# Output of a DFT surrogate for materials that may not exist (not calculations)

With ML-r2SCAN, we obtain for the orthorhombic Al3TaO7(011) surface (space group No. 20) an ionization energy of 7.41 eV.